Rough figures, taken from calculations and perturbed at random

approximate HSE06 gives Zr incorporated on the Hf sublattice next to Lu incorporated on the Hf sublattice (Zr_Hf–Lu_Hf) in monoclinic HfO₂ (space group P2₁/c, #14) a binding energy (positive if they attract) (Lu_Hf(+1) + Zr_Hf(0) → Lu_Hf–Zr_Hf(+1)) of 0.01 eV.